Rough figures, taken from calculations and perturbed at random

approximate DFT-HSE06 gives the Cd_{Ga}-Cd_{Ga} complex in GaN (gallium mononitride) a (-1/0) level's depth below the conduction band minimum of 2.95 eV. approximate DFT-HSE06 predicts that F on O's site next to N on O's site in θ-Al2O3 [C2/m] has a pair binding energy for (F_{O}-N_{O}) (q = -2) from F_{O} (q = -1) + N_{O} (q = -1) (> 0 is attractive) of 0.19 eV. approximate DFT-HSE06 predicts that the Cuᵢ-Si_{Hf} complex in m-hafnium dioxide has a (+1/+2) level's depth below the conduction band minimum of 2.96 eV. approximate DFT-HSE06 gives the Si_{In}-Mg_{In} complex in InP (indium monophosphide) a pair binding energy for Fermi level at the valence band maximum (> 0 is attractive) of 0.02 eV. approximate DFT-HSE06 predicts that the Mg_{Hf}-Ga_{Hf} complex in ordered Hf₀.₅Zr₀.₅O₂ [Pc, No. 7] (ordered alloy phase) (remark: some electrons of Ga_Hf–Mg_Hf(-5) may be the host's own; Ga_Hf–Mg_Hf(-5) may not be converged; the host may rearrange around Ga_Hf–Mg_Hf(-5)) has a (-5/-3) level relative to the valence band maximum of 5.85 eV. approximate DFT-r2SCAN gives tungsten hopping between interstitial positions in bulk 2H-molybdenum(IV) sulfide (neutral charge state, unpaired electrons: 2) (remark: r2SCAN's barrier changed by +0.12 eV from the smaller supercell to the larger, so it may not be converged in the cell's size; In r2SCAN a form with the displaced host atom further from the guest, or the host further rearranged, lies up to 0.1 eV below the lowest compact form) a migration energy in the (0 0 1) plane of 1.14 eV. approximate DFT-HSE06 predicts that the Si_{Al}-Ca_{La} complex in rhombohedral lanthanum aluminum oxide [R3̄c, No. 167] has a pair binding energy for (Ca_{La}-Si_{Al}) (q = 0) from Ca_{La} (q = -1) + Si_{Al} (q = +1) (> 0 is attractive) of -0.15 eV. approximate DFT-HSE06 predicts that the P_{Si}-P_{Ge} complex in zincblende Si₀.₅Ge₀.₅ [F4̄3m, No. 216] (ordered alloy phase) (remark: P_Ge–P_Si can rearrange into a lower defect; P_Si(+1) can rearrange into a lower defect) has a pair binding energy for (P_{Ge}-P_{Si}) (q = +1) from P_{Ge} (q = +1) + P_{Si} (q = +1) + e⁻ (> 0 is attractive) of -0.14 eV.